compound, space group, functional, remark, result
Cu37H29Zn11C23 glass (2.621 g/cc), -, ML-r2SCAN+rVV10, a learned potential made the glass, Young's modulus (Y) 182 GPa
Rb4AgCuSb2, "C2/m, no. 12", ML-r2SCAN+rVV10, -, formation energy per atom -0.4 eV per atom
Sr2La2NdGdTiO10, P-1, "ML-r2SCAN+U, with HSE06's ε∞", -, ε(0) 35
VS2/1L-PtTe2, -, ML-r2SCAN+rVV10, -, Wad (unrelaxed) 0.3 J/m2
Pd3Ta on amorphous HfO2, -, ML-r2SCAN, a learned potential made the glass; this method failed a lab check, metal gate effective work function 4.3 eV
Ti2AlC contact on 4H-SiC(000-1), -, ML-r2SCAN, -, specific interfacial energy -1.1 J/m2
F-43m TaRuSb(110) on Fd-3m Ge(110), -, ML-r2SCAN+rVV10 with HSE06 band edges, -, valence band offset of TaRuSb with respect to Ge -0.5 eV
amorphous Si53H18Mo29 at 2.592 g/cm³, -, ML-r2SCAN+rVV10, a learned potential made the glass, formation energy per atom (E_form) 0.1 eV per atom